ML-DFT-r2SCAN gives Ca5YSc3Fe2Sn4 (space group C2/m) an interband contribution to ε2 at 5 eV of 6.15.
ML-DFT-r2SCAN gives Ti2Ni3Pt3 (space group Pmmm) an interband contribution to ε2 at 5 eV of 6.80.